film of Os(0001) on FeB-structured ZrSi(210) by ML-r2SCAN+rVV10 (remark: this method failed a lab check) => wetting angle θ 82 deg
Ni(111) on MoC(10−11) (tungsten carbide structure) by ML-r2SCAN+rVV10 (remark: this method failed a lab check) => wetting angle θ 46 deg
film of Al(111) on molybdenum disilicide-structured MoSi2(101) by ML-r2SCAN+rVV10 (remark: this method failed a lab check) => wetting angle θ 0 deg
film of Cu3Au(111) on W-terminated tungsten carbide-structured WC(0001) by ML-r2SCAN+rVV10 (remark: this method failed a lab check) => wetting angle θ 0 deg
Ir(001) on PdSi(011) (MnP structure) by ML-r2SCAN+rVV10 (remark: this method failed a lab check) => wetting angle θ 75 deg
film of CuAu(101) on cubic perovskite-structured KTaO3(110) by ML-r2SCAN+rVV10 (remark: this method failed a lab check) => wetting angle θ 120 deg
film of Rh(111) on ζ-Fe2N-structured V2C(110) by ML-r2SCAN+rVV10 (remark: this method failed a lab check) => wetting angle θ 26 deg
Fe(110) on HfGeO4(001) (scheelite structure) by ML-r2SCAN+rVV10 (remark: this method failed a lab check) => wetting angle θ 110 deg
film of Pb(111) on In2O3(01−12) (corundum type) by ML-r2SCAN+rVV10 (remark: this method failed a lab check) => wetting angle θ 1 deg
film of Ni(001) on B-terminated aluminium diboride-structured TiB2(0001) by ML-r2SCAN+rVV10 (remark: this method failed a lab check) => wetting angle θ 27 deg
film of Cu3Au(111) on TiAl-terminated antiperovskite-structured Ti3AlN(001) by ML-r2SCAN+rVV10 (remark: this method failed a lab check) => wetting angle θ 20 deg
film of Pb(001) on orthorhombic perovskite-structured SrHfO3(001) by ML-r2SCAN+rVV10 (remark: this method failed a lab check) => wetting angle θ 80 deg
film of Ni(111) on B-terminated aluminium diboride-structured TiB2(0001) by ML-r2SCAN+rVV10 (remark: this method failed a lab check) => wetting angle θ 3 deg
film of Os(0001) on scheelite-structured PbWO4(101) by ML-r2SCAN+rVV10 (remark: this method failed a lab check) => wetting angle θ 141 deg
film of Ni(111) on fluorite-structured CdF2(110) by ML-r2SCAN+rVV10 (remark: this method failed a lab check) => wetting angle θ 120 deg
film of NiAl(110) on FeSi-structured RhSi(110) by ML-r2SCAN+rVV10 (remark: this method failed a lab check) => wetting angle θ 66 deg
film of Ga(010) on B-terminated CuAl2-structured Mo2B(001) by ML-r2SCAN+rVV10 (remark: this method failed a lab check) => wetting angle θ 8 deg
film of Au(111) on rock salt-structured TaC(001) by ML-r2SCAN+rVV10 (remark: this method failed a lab check) => wetting angle θ 56 deg
film of Re(0001) on rock salt-structured CaO(001) by ML-r2SCAN+rVV10 (remark: this method failed a lab check) => wetting angle θ 133 deg
film of Cu3Au(111) on V-terminated A15-structured V3Si(111) by ML-r2SCAN+rVV10 (remark: this method failed a lab check) => wetting angle θ 7 deg
film of Co(0001) on α-MoB-structured MoB(110) by ML-r2SCAN+rVV10 (remark: this method failed a lab check) => wetting angle θ 51 deg
Os(0001) on Li2CO3(001) (zabuyelite structure) by ML-r2SCAN+rVV10 (remark: this method failed a lab check) => wetting angle θ 151 deg
CuZn(110) on MoSi2(101) (molybdenum disilicide structure) by ML-r2SCAN+rVV10 (remark: this method failed a lab check) => wetting angle θ 34 deg
film of Li(110) on α-MoB-structured WB(110) by ML-r2SCAN+rVV10 (remark: this method failed a lab check) => wetting angle θ 0 deg
film of Cu(111) on cubic perovskite-structured KMgF3(110) by ML-r2SCAN+rVV10 (remark: this method failed a lab check) => wetting angle θ 136 deg
film of Sn(100) on Si-terminated W5Si3-structured W5Si3(110) by ML-r2SCAN+rVV10 (remark: this method failed a lab check) => wetting angle θ 0 deg
film of W(110) on tugarinovite-structured MoO2(010) by ML-r2SCAN+rVV10 (remark: this method failed a lab check) => wetting angle θ 100 deg
film of Ga(010) on B-type pentoxide-structured Nb2O5(110) by ML-r2SCAN+rVV10 (remark: this method failed a lab check) => wetting angle θ 113 deg
film of Os(0001) on rock salt-structured HfC(110) by ML-r2SCAN+rVV10 (remark: this method failed a lab check) => wetting angle θ 67 deg
Al3Sc(111) on La2O3(0001) (A-type sesquioxide structure) by ML-r2SCAN+rVV10 (remark: this method failed a lab check) => wetting angle θ 106 deg
film of Ir(111) on rock salt-structured HfC(001) by ML-r2SCAN+rVV10 (remark: this method failed a lab check) => wetting angle θ 79 deg
film of Sn(100) on In2O3(0001) (corundum type) by ML-r2SCAN+rVV10 (remark: this method failed a lab check) => wetting angle θ 42 deg